1. monoclinic Nb₅Se₂ [C2/c]: ML-PBEsol G 52 GPa
2. Fm3̄m Ag(100)/P3̄m1 CaCd₂Sb₂(011̄1) stack, coincidence cell 4: ML-r2SCAN+rVV10 (remark: this method failed a lab check) work of separation W_sep 1.16 J m⁻²
3. CoSi₂(111)/h-BN monolayer: ML-r2SCAN+rVV10 with HSE06 band edges (remark: this method failed a lab check) Schottky barrier to the conduction band 3.82 eV
4. tetragonal Mn₂V₆Cu₅As₁₂Pd₁₆ [P4/nmm]: ML-r2SCAN unscreened plasma frequency 2.47 eV
5. amorphous Ge66Co34 oxide: ML-r2SCAN+rVV10 (remark: a learned potential made the glass) density 4.16 g/cc
6. non-crystalline Ni-Al (4 at.% Al, balance Ni, ρ = 2.987 g/cm³): ML-r2SCAN+rVV10 (remark: a learned potential made the glass) elastic modulus (E) 235 GPa
7. monoclinic H₉C₁₁SN₅ [P2/m]: ML-HSE06 estimated electronic band gap 3.14 eV
8. aluminum germanium lanthanum zirconium oxide glass (Al₀.₃₃Ge₀.₂₅La₀.₂₄Zr₀.₁₈O₁.₇₁₅): ML-r2SCAN (remark: a learned potential made the glass) DC dielectric constant 14.6
9. trigonal W₂MoSe₄S₂ [P3m1]: ML-HSE06 estimated electronic band gap 0.99 eV
10. P-3m1 HfS2(0001) on I-4 Cu2ZnSnS4(100): ML-r2SCAN+rVV10 with HSE06 band edges hole barrier from the film into the substrate -0.02 eV
11. Si₂₁.₆La₁₆.₃O₅₀.₉N₁₁.₂ glass: ML-r2SCAN (remark: a learned potential made the glass) DC dielectric constant 14.2
12. β-Al₀.₇₅In₀.₂₅GaO₃/β-(Al₀.₂₅Ga₀.₇₅)₂O₃ heterojunction, coherently strained to (010)-oriented β-Ga₂O₃: an ML model of a dielectric-dependent hybrid with spin–orbit coupling (remark: this method failed a lab check) hole barrier from the first layer into the second layer -0.06 eV
13. orthorhombic TlCuYSe₃ [Cmcm]: ML-r2SCANh E_f -1.16 eV atom⁻¹
14. orthorhombic RbCrF₅ [Pmc2₁]: ML-r2SCAN+U E_f -2.88 eV atom⁻¹
15. rhombohedral Bi₂MgIO₆ [R3]: ML-r2SCAN+U (remark: without LO-TO splitting) highest Γ-point phonon frequency 645 cm-1
16. tetragonal ordered Mg₀.₅Zn₀.₅SiP₂ [I4̄], P vacancy (VP): ML-HSE06 (remark: further charges may be stable) acceptor ionization energy (0/-1) 1.36 eV
17. monoclinic Cd₃Te₂O [Cc]: ML-r2SCAN and r2SCAN+rVV10 electronic dielectric constant 7.98
18. I4̄2d AgGaS₂(101) covered by Fm3̄m Ba₂MgWO₆(100), coincidence cell 2: ML-r2SCAN+rVV10 with HSE06 band edges hole barrier from the film into the substrate -1.65 eV
19. YIn2Cu2AgTe7 [I-42m]: ML-r2SCAN and r2SCAN+rVV10 ε(0) 13.2
20. amorphous Ca29Se71: ML-r2SCAN+rVV10 (remark: a learned potential made the glass) elastic modulus (E) 26.7 GPa
21. triclinic YIrGa₄Si₂ [P1̄]: ML-r2SCAN unscreened plasma frequency 3.68 eV
22. face-centered cubic platinum, Sn at infinite dilution: ML-r2SCAN solution enthalpy referenced to the pure solute element -1.45 eV
23. RuO₂(110)/BiOI monolayer: ML-r2SCAN+rVV10 unrelaxed work of separation W_sep 0.39 J m⁻²
24. cubic InRh₂Te₄ [Fd3̄m], neutral Rh vacancy (VRh), Rh-rich conditions: ML-r2SCAN E_form 1.05 eV